# Properties predicted by machine learning for possibly hypothetical materials

Calculations on YMg2Ag2Ge2 (yttrium magnesium silver germanide) in R-3m with ML-DFT-r2SCAN yield an α_s (opaque sample) of 49.8 %.
With ML-DFT-r2SCAN, we obtain for CrSi9Ir17Ru4 in P-3 a volume dependence of the magnetic moment, ∂ln m/∂ln V of 1.11.
Calculations on YMgO3 (yttrium magnesium oxide) in P63cm with ML-r2SCAN+U and HSE06 yield a maximum thickness-mode electromechanical coupling coefficient k_t² of 0.21 %.
With ML-r2SCAN+rVV10, we obtain for LiYF4(112) covered by Ag(111) (remark: this method failed a lab check) a contact angle (CA) of 133 degrees.
Calculations on Ni2As (nickel arsenide) in P63/mmc with ML-DFT-r2SCAN yield a modulus of hydrostatic compression of 177 GPa.
Calculations on the (110) BaSi2O2Nb2 surface in Pbcn with ML-DFT-r2SCAN yield a scalar surface stress ½ Tr f (positive if tensile) of 0.44 N/m.
Calculations on CoPd5 in P-62m with ML-DFT-r2SCAN (remark: probably metallic, and in good metals electrons carry most of the heat) yield a minimum phonon thermal conductivity of 0.85 W m⁻¹ K⁻¹.
Calculations on Mg2AuSn in P4/mmm with ML-DFT-r2SCAN yield an estimated band gap including spin-orbit coupling of 0.00 eV.